YSbO<sub>4</sub> (space group C2/c) | ML-DFT-HSE06 | index of refraction 1.96